These calculated values have been blurred a little, so none is exact

| compound | symmetry | case | method | remark | result |
|---|---|---|---|---|---|
| alpha-beryllium oxide | - | oxygen divacancy | approximate hybrid DFT (HSE06) | v_O–v_O(-4) may not be converged | pairing energy (energy released on pairing) for V_O²⁻ + V_O²⁻ → (V_O-V_O)⁴⁻ 0.85 eV |
| theta-alumina | - | magnesium dopant on an aluminum site adjacent to a magnesium dopant on an aluminum site | approximate hybrid DFT (HSE06) | - | pairing energy (energy released on pairing) for p-type limit, E_F = E_v 0.01 eV |
| monoclinic hafnium oxide | - | indium dopant on a hafnium site adjacent to the oxygen vacancy | approximate hybrid DFT (HSE06) | - | pairing energy (energy released on pairing) for In_Hf⁰ + V_O²⁺ → (In_Hf-V_O)²⁺ 0.68 eV |
| HfZrO4 | Pc | F on O's site next to interstitial H, an ordered alloy | approximate hybrid DFT (HSE06) | - | pairing energy (energy released on pairing) for n-type limit, E_F = E_c 1.01 eV |
| α-quartz SiO2 | P3221 | Ga on Si's site next to interstitial Cu | approximate hybrid DFT (HSE06) | the host may rearrange around Ga_Si–Cu_i(-2); the host may rearrange around Cu_i(-1) | pairing energy (energy released on pairing) for Ga_Si¹⁻ + Cuᵢ¹⁻ → (Ga_Si-Cuᵢ)²⁻ -0.28 eV |
| bixbyite indium oxide | #206 | hafnium dopant on an indium site adjacent to the oxygen vacancy | approximate hybrid DFT (HSE06) | - | pairing energy (energy released on pairing) for neutral defects -0.42 eV |
| monoclinic zirconia | - | lanthanum dopant on a zirconium site adjacent to an yttrium dopant on a zirconium site | approximate hybrid DFT (HSE06) | the host may rearrange around La_Zr–Y_Zr(+2); the host may rearrange around La_Zr(+1); the host may rearrange around Y_Zr(+1) | pairing energy (energy released on pairing) for La_Zr¹⁺ + Y_Zr¹⁺ → (La_Zr-Y_Zr)²⁺ 0.9 eV |
| beta-gallium oxide | - | germanium dopant on a gallium site adjacent to a titanium dopant on a gallium site | approximate hybrid DFT (HSE06) | - | pairing energy (energy released on pairing) for neutral defects -0.2 eV |
| cuprite (cuprous oxide) | - | oxygen vacancy adjacent to interstitial hydrogen | approximate hybrid DFT (HSE06) | the host may rearrange around H_i(-1) | pairing energy (energy released on pairing) for V_O⁰ + Hᵢ¹⁻ → (V_O-Hᵢ)¹⁻ 0.48 eV |
| diamond cubic Si | Fd-3m | Au on Si's site next to interstitial Si | approximate hybrid DFT (HSE06) | Au_Si–Si_i(+1) has rearranged away from the named sites | pairing energy (energy released on pairing) for E_F = E_v + E_g/2 3.15 eV |
| IGZO | #10 | silicon dopant on a gallium site adjacent to the indium vacancy, chemically ordered alloy | approximate hybrid DFT (HSE06) | Si_Ga–v_In can rearrange into a lower defect | pairing energy (energy released on pairing) for n-type limit, E_F = E_c 1.06 eV |
| gallium nitride | - | phosphorus dopant on a nitrogen site adjacent to the nitrogen vacancy | approximate hybrid DFT (HSE06) | - | pairing energy (energy released on pairing) for p-type limit, E_F = E_v 0.26 eV |